# Machine-learning estimates for possibly hypothetical materials (not simulated directly)

## La4SiAl3 in R-3m
ML-r2SCAN results
reflectance R(λ_dip): 54.7 %

## YPdAs in R3c
ML-r2SCAN results
resistivity–mean free path product along the best axis: 177 ×10⁻¹⁶ Ω m²

## AtO₆RaSc in P312
ML-GW (G0W0 from r2SCAN) results
estimated smallest same-k valence-to-conduction gap with SOC: 3.28 eV

## PbF₂(110) (Fm3̄m)/CoAl₂O₄(100) (Fd3̄m) interface
ML-r2SCAN+rVV10 results
interface dipole Δ: -2.02 eV